A machine-learned model estimated all of the following values to approximate the stated functional; they are not calculations or measurements. Some random noise has been added.

Modelling the B_i defect directly beside Se substituting for O in Al2O3 (C2/m) (remark: all defects neutral) with ML-predicted HSE06, one finds that the binding energy is -0.9 eV.
In the case of Ru at an interstitial site at the interface between Nb3Au2 (relaxed from COD 1510447) and SiGe(110) (remark: an idealized interface), the interfacial dopant segregation energy from ML-predicted r2SCAN is about -2.2 eV.
The interstitial detachment energy (cost of moving the added interstitial far from the cluster, all species neutral) that ML-predicted HSE06 assigns to a vacancy whose nearest neighbours include three C in Si with one Fe atom in an interstitial position attached is about 2.5 eV.
Modelling an extra Zr atom between lattice sites attached to a vacancy whose nearest neighbours include one Bi in silicon (remark: all defects neutral) with ML-predicted HSE06, one finds that the interstitial trapping energy is 2.5 eV.
Going by ML-predicted HSE06, the interstitial detachment energy (cost of moving the added interstitial far from the cluster, all species neutral) for the defect in germanium made by adding a single Pd interstitial to a dopant-vacancy complex of composition Sb4V should be 1.71 eV.
